ML-r2SCAN+rVV10 gives Ge2Sb2Se7 in Cmcm a specific heat capacity at constant volume c_V (T = 298 K) of 0.279 kJ/(kg K). ML-DFT (r2SCAN) predicts that Cu2InGaS4 in I-4 has a specific heat capacity at constant volume c_V (T = 298 K) of 0.412 kJ/(kg K).